formula; symmetry; functional; density of states effective mass of holes [m0]
AcScN2; R-3m; ML-r2SCAN; 1.64
KBTiS3; Cmcm; ML-r2SCAN; 3.06
Ag2SrSiTe2S2; C2; ML-r2SCAN; 0.44
BaBiBO4 (barium bismuth oxyborate); P2_1/m; ML-r2SCAN; 5.1